| crystal | symmetry | system | theory | remark | result |
|---|---|---|---|---|---|
| HfNbTe4 | P-3m1, No. 164 | - | ML-HSE | - | estimated band gap 0.00 eV |
| cubic MnS(100)/tetragonal InGaAs2(001) [zincblende (100)] heterojunction | - | - | ML-r²SCAN+rVV10 with HSE06 band edges | - | valence offset (film less substrate) -1.00 eV |
| FeY2S4 | C2/m, No. 12 | - | ML-r²SCAN | without LO-TO splitting | highest zone-center phonon 333 cm-1 |
| Ag2SiS3 | P-1, No. 2 | - | ML-r²SCAN+rVV10 | without LO-TO splitting | highest zone-center phonon 600 cm-1 |
| orthorhombic YGe3(010) on fcc Au(111), fit 2 | - | - | ML-r²SCAN+rVV10 | this method failed a lab check | work of separation 2.63 J/m² |
| amorphous Hf52Y24Si24 oxide | - | - | ML-r²SCAN with HSE06's shift | a learned potential made the glass; this method failed a lab check | estimated Tauc gap 5.75 eV |
| SrCa4O5 | C2/m, No. 12 | Cl atom occupying an O lattice site (Cl_{O}), at the allowed chemical potentials that minimize its formation energy | ML-r²SCAN with HSE06 band edges | further charges may be stable | formation energy with Fermi level in mid gap 0.46 eV |
| Zr2Zn | P63/mmc | (10-12) surface | ML-r²SCAN+rVV10 | - | work function 3.79 eV |
| Co4Ge3Hf | Pm | - | ML-r²SCAN | - | formation energy -0.21 eV/atom |
| YRh/a-HfO2 stack | - | - | ML-r²SCAN | a learned potential made the glass | unrelaxed work of separation 3.15 J/m² |
| Cu3Ga3Te4Se2 | C2, No. 5 | N atom occupying a Se lattice site (N_{Se}) | ML-r²SCAN+rVV10 with HSE06 band edges | further charges may be stable | transition level above valence band (0/-1) 0.02 eV |
| SnCu6Si2 | P4/mmm, No. 123 | - | ML-r²SCAN+rVV10 | - | shear modulus 43.7 GPa |
| Tl3GaBrF5 | Cm, No. 8 | - | ML-r²SCAN+U | - | shear modulus 8.2 GPa |
| Fm-3m Yb(111) on Fm-3m Ca(111) | - | - | ML-r²SCAN+rVV10 | this method failed a lab check | work of separation 1.24 J/m² |
| Sc2GeSe | Pnma, No. 62 | - | ML-r²SCAN | - | plasma frequency 1.70 eV |
| Ta4SC2 | Cmcm | (130) surface | ML-RPBE | - | adsorption energy of H by RPBE -0.67 eV |